Estimates for ideal, clean interfaces

ML-estimated r2SCAN+rVV10 gives NbSe₂(0001)/Rb₂PtCl₆(100) (remark: this method failed a lab check: work of separation) a separation work of 0.19 J/m².